Estimates, from a fitted model

Columns: ML-estimated E_g [electron volts]; ML-estimated bulk modulus [GPa]; ML-estimated shear modulus [GPa]; ML-estimated high-frequency dielectric constant
Cl₆K₄Pb: 4.3 16.3 8 2.78
Ca3Sn8As14: 0.61 49.6 29 18.0
Zn₀.₉₁Hg₀.₀₉Se: 2.0 62 27 6.3
AgAsBa₄In₆Se₁₅: 1.7 32.3 16 6.4
Tl2Sn(PS3)2: 2.3 20.7 11 6.7
Pnma Ge₂OSe: 1.6 31.8 19 9.1
La1.3Nd0.7O3: 5.0 123 48 4.29
Sr₀.₀₅Pb₀.₉₅SnF₄: 4.3 31.2 14 3.53
R-3m AlSi₀.₈Ge₀.₂Te: 1.5 32.6 22 8.9
La2AlIrO6: 2.3 191 74 4.93
Ge₀.₀₁Ga₀.₉₉P₀.₉₉Se₀.₀₁: 2.2 86 53 9.2
Sn0.5W0.5S2: 1.3 38.3 23 10.1
Ba2CrErSe5: 1.3 49.2 27 6.8
ZnGe₀.₉₇Si₀.₀₃P₂: 2.0 81 52 9.8
AgCo0.1Ho0.9S2: 1.9 69 26 6.8
Cd₀.₉₇Fe₀.₀₃O: 2.4 149 46 5.3